Surrogate-model predictions

zinc-blende GaP, nearest-neighbour pair of Ti at a site normally held by Ga and H at an interstitial site; estimated HSE06; binding energy, neutral complex from neutral partners: 1.22 eV
alpha-Al2O3 in R-3c, Cd_Al-F_i complex; ML-predicted HSE06; complex binding energy for total charge -1: 0.42 eV
α-quartz GeO2 in P3121, Lu at a Ge site beside Hf at a Ge site; ML-HSE06; binding energy of the pair in charge state +1: 0.68 eV
α-quartz SiO2, complex of iron substituting for silicon and magnesium substituting for silicon; ML-HSE06; defect-pair binding energy for Fe_Si(0) + Mg_Si(0) → Fe_Si–Mg_Si(0): 1.96 eV
bulk 2H-WS2, nearest-neighbor pair of interstitial O and a Co interstitial; ML-predicted HSE06; binding energy of the neutral pair: 0.38 eV
tetragonal SrTiO3, Re occupying one Sr site as a nearest neighbour of a single Y atom replacing Sr; ML-predicted HSE06; energy released by the reaction Re_Sr(0) + Y_Sr(+1) → Re_Sr–Y_Sr(+1): -0.05 eV
wurtzite AlN in P63mc, Se replacing a N atom next to a Ti_Al substitution; ML-HSE06; complex binding energy with E_F at the valence band's top: -0.49 eV
β-Ga2O3 in C2/m, Ti_Ga-Be_i pair; ML-estimated HSE06; binding energy for Ti_Ga(0) + Be_i(0) → Ti_Ga–Be_i(0): 0.09 eV
bulk hexagonal BN, Mo on B's site next to interstitial H; ML-estimated HSE06; energy released by the reaction Mo_B(0) + H_i(-1) → Mo_B–H_i(-1): 1.44 eV
baddeleyite-type HfO2, Fe_Hf-La_Hf pair; ML-predicted HSE06; binding energy at E_F = the host's own trapped hole's level: 0.38 eV
rutile SnO2, Mg_Sn substitution paired with interstitial hydrogen; ML-HSE06; binding energy for all-neutral constituents: 2.97 eV
monoclinic ZrO2, hafnium on the zirconium site beside chlorine in place of one oxygen atom; surrogate HSE06; fixed-charge binding energy for Cl_O(+3) + Hf_Zr(0) → Cl_O–Hf_Zr(+3): -0.04 eV
hexagonal La2O3, Mg on La's site next to interstitial O; surrogate HSE06; neutral-state association energy: 0.63 eV
silicon, B_Si substitution next to S on the Si site; ML-predicted HSE06; complex binding energy, B_Si(-1) + S_Si(+2) → B_Si–S_Si(+1): 0.8 eV
bulk 2H-MoS2, nearest-neighbour configuration of a vacancy left by a missing S atom and Ga on the Mo sublattice; ML-estimated HSE06; neutral complex dissociation energy: 1.18 eV
α-GaN, V_N-Li_i complex; ML-estimated HSE06; E_B (neutral): 1.3 eV
zinc-blende InP in F-43m, 1NN complex of substitutional Ni on the In site with Ge occupying one In site; ML-HSE06; reaction energy gain for Ge_In(+1) + Ni_In(-1) → Ge_In–Ni_In(0): 0.25 eV
zinc-blende BAs, Y substituting for B as a nearest neighbour of the F-on-As substitution; ML-predicted HSE06; binding energy with the Fermi level at mid-gap: 2.18 eV
cubic Y2O3 in Ia-3, Cu at an interstitial site directly beside Be occupying one Y site; ML-HSE06; binding energy (attraction positive) for Be_Y(-1) + Cu_i(0) → Be_Y–Cu_i(-1): 1.3 eV
sinoite (Si2N2O), complex of a phosphorus atom occupying a silicon site and a Fe_i interstitial; surrogate HSE06; reaction energy gain for P_Si(-1) + Fe_i(0) → P_Si–Fe_i(-1): 1.43 eV
HfZrO4 in Pc, B on Zr's site next to Ti on Hf's site, an ordered alloy; ML-HSE06; defect-pair binding energy for B_Zr(+2) + Ti_Hf(+1) → B_Zr–Ti_Hf(+3): 0.37 eV
diamond, nearest-neighbour pair of an extra Li atom between lattice sites and a single C interstitial; ML-predicted HSE06; neutral binding energy: 4.58 eV
zinc-blende SiGe in F-43m, Ge monovacancy in the first coordination shell of Sn occupying one Si site, an ordered alloy; ML-predicted HSE06; fixed-charge binding energy (q = -2): 1.3 eV
Ge-I, interstitial vanadium neighboring As on a lattice site; estimated HSE06; Eb for Fermi level in the middle of the gap (positive means attraction): -0.05 eV
CaF2 in Fm-3m, Te on F's site next to interstitial O; ML-estimated HSE06; fixed-charge binding energy for Te_F(+2) + O_i(0) → Te_F–O_i(+2): 2.41 eV
wurtzite ZnO, nearest-neighbor pair of a Fe_i interstitial and As on the Zn site; ML-HSE06; neutral binding energy: 0.53 eV
cubic GaAs, nearest-neighbor pair of F on the As site and As replacing a Ga atom; ML-predicted HSE06; pair binding energy for a Fermi level at the valence band's top: 0.28 eV
cubic In2O3, nearest-neighbor pair of substitutional niobium on the indium sublattice and nitrogen in place of one oxygen atom; ML-estimated HSE06; binding energy of the neutral pair: 2.02 eV
rhombohedral AlLaO3 in R-3c, Hf substituting for Al neighboring the vanadium interstitial; ML-predicted DFT-HSE06; binding energy for (Hf_Al–vanadium_i)²⁺ from Hf_Al¹⁺ + vanadium_i¹⁺ (positive means attraction): 0.14 eV
wurtzite BeO, B-on-Be substitution paired with the Ga_Be substitutional defect at nearest-neighbour distance; ML-estimated HSE06; binding energy when E_F lies at mid-gap: -0.62 eV
bulk 2H-WSe2, Ga at a site normally held by W with N at an interstitial site as its nearest neighbour; ML-estimated HSE06; fixed-charge binding energy for Ga_W(-1) + N_i(+2) → Ga_W–N_i(+1): 1.62 eV
4H-SiC, first-neighbour pair formed by a single F interstitial and one Hf atom in place of a host C atom; surrogate HSE06; binding energy of the complex formed via Hf_C(0) + F_i(-1) → Hf_C–F_i(-1): 0.88 eV